Note: every value here is a machine-learned estimate of the named method's result; none was calculated or measured. Some random noise has been added.

The ML-estimated r2SCAN meta-GGA number for the interfacial segregation energy (energy at the preferred interface site, taking the semiconductor interior as zero) of an interstitial F atom at the junction of Pd and Si(001) (remark: an idealized interface) is -1.22 eV.
ML-estimated HSE06 hybrid DFT predicts the complex binding energy (neutral defects, positive means attraction) for a Cl–Al defect pair (Cl_Si–Al_Si) in diamond cubic silicon to be about 2.2 eV.
With ML-estimated r2SCAN meta-GGA, the work of separation (relaxed, with the impurity staying on whichever surface gives the lower energy) for BaO-ended BaZrO₃(001) covered first with 8.5 Cl atoms per square nanometre and then with Ti(0001) (remark: not checked against measurements) is 0.5 J/m^2.
Checked the ML-estimated HSE06 hybrid DFT binding energy (positive if they attract) (between neutral defects) for Au on Al's site next to interstitial Ru in theta-Al2O3 (C2/m) and got 5.86 eV.
System: an interface holding C at an areal density of 7.9 nm^-2 between Al(111) and Li₂O(111) (remark: this method failed a lab check: a work of adhesion's change between two substrates); functional: ML-estimated r²SCAN+rVV10; interfacial work of separation: about 1.02 J/m^2.
The ML-estimated HSE06 hybrid DFT prediction for the incremental interstitial binding energy of a single Ru interstitial added to a monovacancy with four Sb substituted in its first shell in Si-I (remark: all defects neutral) is 1.7 eV.
The ML-estimated HSE06 hybrid DFT pairing energy (positive means attraction) for neutral pair from neutral constituents for interstitial Li next to interstitial N in diamond-cubic Ge (Fd-3m) is 1.2 eV.
We report the ML-estimated r2SCAN meta-GGA segregation energy (final minus initial energy as the dopant leaves the semiconductor interior for the best interface site) for a single Pd interstitial at the junction of W and Si(110) (remark: an idealized interface) as about -1.79 eV.
The binding energy of the complex for neutral defects (energy cost of separating the pair) obtained with ML-estimated HSE06 hybrid DFT for the aluminum–sodium complex (Alᵢ–Na_Ge) in zinc-blende SiGe (compositionally ordered alloy) is 4.3 eV.
Next is an extra Au atom between lattice sites sitting between the Re (hcp) film and the Si(001) surface (remark: an idealized interface), where ML-estimated r2SCAN meta-GGA puts the energy of segregation (dopant at the optimal interface site minus dopant in the semiconductor) at -3.71 eV.
Here the best-site segregation energy (interface minus semiconductor interior) for Ge on a host lattice site at the junction of TiPt₃ (relaxed from COD 1539263) and Si(111) (remark: an idealized interface) is given by ML-estimated r2SCAN meta-GGA as -0.2 eV.
The value we adopt for the ML-estimated r2SCAN meta-GGA segregation energy per dopant atom of Cr at an interstitial site at an interface site in the Al/SiGe(001) stack (remark: an idealized interface) is -2.0 eV.
Turning to P on B's site next to Sn on B's site in BN (F-43m), the ML-estimated HSE06 hybrid DFT E_bind (positive = bound) for neutral defects amounts to about 0.5 eV.
